These calculated values have been blurred a little, so none is exact

According to approximate HSE06, an As_Te substitution next to an In atom occupying a Cd site in sphalerite-type CdTe (remark: the host may rearrange around As_Te(+1)) has a binding energy (Fermi level at the valence band's top) of 0.42 eV. According to approximate HSE06, the P_C-V_C pair in 4H-SiC [P63mc] has a binding energy when E_F lies at mid-gap of 0.62 eV. According to approximate HSE06, the Mg-on-Ti substitution and the V_O defect side by side in tetragonal SrTiO3 [I4/mcm] (remark: sensitive to the host's soft mode; the perfect host can distort, which the reference lacks; the host may rearrange around Mg_Ti–v_O(+2); the host may rearrange around Mg_Ti(0)) has a binding energy (attraction positive) for Mg_Ti(0) + v_O(+2) → Mg_Ti–v_O(+2) of 0.3 eV. At the approximate HSE06 level, B on Ga's site next to B on Ga's site in α-GaN shows a binding energy (positive if they attract) (B_Ga(0) + B_Ga(0) → B_Ga–B_Ga(0)) of -0.02 eV. According to approximate HSE06, a complex of N at an O site and interstitial Cu in α-Al2O3 has a binding energy of the +3 complex of -0.07 eV. According to approximate r2SCAN, mobile interstitial Co, q = +2 in CaF2 [Fm-3m] (fluorite-type, unpaired electrons: 3) (remark: By the program's test, r2SCAN's top is a crossing of two electronic states, and not a smooth saddle) has a diffusion barrier (in all three dimensions) of 2.6 eV. According to approximate HSE06, the V_O-V_O complex in wurtzite BeO (remark: v_O–v_O(+4) may not be converged) has a Fermi-level-dependent binding energy at the valence band's top of -2.15 eV. According to approximate HSE06, Zr on interstitial sites in charge state +4 in β-Ga2O3 (remark: In r2SCAN a form with the displaced host atom further from the guest, or the host further rearranged, lies up to 0.2 eV below the lowest compact form) has a migration barrier (along [0 1 0]) of 1.08 eV. According to approximate HSE06, the +3 state of interstitially diffusing La in GaAs (zinc-blende) has a kinetic barrier to long-range diffusion (in all three dimensions) of 1.2 eV. At the approximate HSE06 level, a single Al atom replacing Zr adjacent to Ge on the Zr sublattice in monoclinic ZrO2 [P21/c] shows a binding energy of the pair in charge state -3 of -0.18 eV. At the approximate r2SCAN level, migration of interstitial calcium in Cu2O [Pn-3m] (cuprite, charge +2) shows a kinetic barrier to long-range diffusion (in all three dimensions) of 0.26 eV. According to approximate HSE06, the Ca_Al-Hf_Al pair in wurtzite AlN has a complex binding energy with E_F at the valence band's top of -0.26 eV. According to approximate HSE06, a complex of Be at a B site and a V_B vacancy in cubic BN (remark: Be_B–v_B can rearrange into a lower defect) has an energy of the 0/-1 transition above the valence band top of 0.55 eV. According to approximate HSE06, Ta on the Mo sublattice adjacent to interstitial H in bulk 2H-MoS2 has a binding energy with the Fermi level at the valence band's top of 0.24 eV. At the approximate HSE06 level, a complex of one F atom in place of a host O atom and Si at a site normally held by Zn at nearest-neighbour separation in wurtzite ZnO shows a binding energy with pair and constituents neutral of -1.43 eV. At the approximate HSE06 level, Si at a Sc site paired with a Zr_Sc substitution in cubic Sc2O3 [Ia-3] shows a Fermi-level-dependent binding energy at the conduction band's bottom of -0.06 eV. According to approximate HSE06, a complex of an interstitial O atom and Sn at a site normally held by Hf at nearest-neighbour separation in monoclinic HfO2 (remark: the host may rearrange around Sn_Hf–O_i(-4)) has a ε(-2/-4) − E_V of 4.64 eV. According to approximate r2SCAN, the -1 state of F_i in GeO2 [P42/mnm] (rutile) has a migration energy (along [0 0 1]) of 0.38 eV. According to approximate HSE06, Ti_i in charge state +1 in zinc-blende GaP (unpaired electrons: 3) has a kinetic barrier to long-range diffusion (in all three dimensions) of 1.64 eV. At the approximate r2SCAN level, Mg on the Nb site paired with a Nb vacancy in bcc Nb shows a migration barrier (in all three dimensions) of 0.53 eV. According to approximate HSE06, gallium at a tin site paired with nitrogen on the oxygen site in rutile SnO2 (remark: Ga_Sn–N_O(+4) may not be converged; N_O(+4) may not be converged; the host may rearrange around N_O(+4)) has a stabilization energy of the pair in Ga_Sn(0) + N_O(+4) → Ga_Sn–N_O(+4) of 4.12 eV. At the approximate HSE06 level, La on Zr's site next to Mg on Hf's site in HfZrO4 [Pc] (an ordered alloy) shows a pair binding energy (La_Zr(-1) + Mg_Hf(-2) → La_Zr–Mg_Hf(-3)) of -0.29 eV. According to approximate r2SCAN, diffusing Al interstitials in charge state +3 in hexagonal La2O3 (remark: The lowest form distorts the whole of the smaller supercell, so paths through it had only the larger one's lighter search; The lowest form's or the saddle's largest moves, in the smaller cell and then in HSE06, add up to over 0.8 Å, so HSE06's value is less sure) has a long-range migration barrier (within the (0 0 1) plane) of 0.88 eV. According to approximate HSE06, a nearest-neighbor pair of a missing La atom and a Mg atom occupying an Al site in rhombohedral LaAlO3 has a binding energy when E_F lies at the conduction band's bottom of -0.42 eV.